1. CoNbGe in Pnma: ML-r²SCAN Fermi-level density of states 0.280 per eV per atom